Q: What does ML-DFT (r2SCAN) give for Ti2AlGaRe2B4 in Cmmm?
A: The bulk modulus B is 232 GPa.

Q: What does ML-DFT (r2SCAN) give for Y4Hf8Ti7Ga7N12 in P-3m1?
A: The modulus of rigidity is 116 GPa.

Q: What does ML-r2SCAN, quasi-harmonic to first order give for Ca2ZrNiAs3 in Pmm2?
A: The r2SCAN-calculated average linear thermal expansivity at T = 300 K is 12.8 ×10⁻⁶ K⁻¹.

Task: estimate the ML-r2SCAN+U result for Na2MnV2O7 in P-42_1m (remark: without LO-TO splitting).
Answer: highest phonon wavenumber at q = 0 (without LO–TO splitting) 948 cm⁻¹

Q: What does ML-DFT (r2SCAN) give for crystalline HfWC2 on HfO2, interfacial oxygen 4.5 nm⁻² (remark: a learned potential made the glass; this method failed a lab check)?
A: The eWF is 3.86 eV.

Task: estimate the ML-r2SCAN with hybrid band edges result for a Be2Tm2O5/4H-SiC stack (remark: a learned potential made the glass; this method failed a lab check; 4f levels left out).
Answer: conduction-band offset ΔEc (Be2Tm2O5 minus 4H-SiC) 0.86 eV

Q: What does ML-DFT (r2SCAN) give for the (011) facet of KTl2BrF2 in P2_1/m?
A: The surface energy σ is 0.14 J m⁻².

Task: estimate the ML-r2SCAN+rVV10 on a learned potential's paths result for strontium vacancy diffusion in Sr8PdGa2 in C2/m (path: the easiest).
Answer: E_mig 0.37 eV

Q: What does ML-r2SCAN with HSE06 band edges give for the point defect F_{O} in BaSr2O3 in P-3m1 (remark: further charges may be stable)?
A: The (+1/0) CTL above the VBM is 4.12 eV.

Task: estimate the ML model of a dielectric-dependent hybrid+SOC result for a BaxCa1−xTiO3 (x = 0.5)/SrTiO3 heterostructure on a (001) Ba0.5Pb0.5TiO3 substrate (remark: this method failed a lab check).
Answer: barrier height for holes going from Ba0.5Ca0.5TiO3 to SrTiO3 -0.07 eV

Task: estimate the ML-r2SCAN+rVV10 with HSE06 band edges result for the Sm2O2S (0001)/cubic CdS (110) heterointerface (remark: 4f levels left out).
Answer: barrier height for holes going from Sm2O2S to CdS -0.06 eV

Task: estimate the ML-r2SCAN+rVV10 result for the Li3PO4 (110)–Pd (111) interface (remark: this method failed a lab check).
Answer: ideal work of separation (W_sep) 0.66 J m⁻²

Task: estimate the ML-r2SCAN+rVV10 result for CsICl2 (12-32) with a K2SiF6 (110) overlayer (remark: this method failed a lab check).
Answer: separation work 0.24 J m⁻²

Task: estimate the ML-DFT (r2SCAN) result for Sm3UAg4S8 in P3m1.
Answer: electronic dielectric constant 7.44

Task: estimate the ML-hybrid DFT (HSE06) result for N on F's site in Hg2NF in I41/amd (remark: further charges may be stable).
Answer: (+1/0) CTL above the VBM 0.48 eV

Task: estimate the ML-hybrid DFT (HSE06) result for W vacancy in Sr3AlWN5 in P-1 (remark: further charges may be stable).
Answer: (0/-1) CTL above the VBM 2.47 eV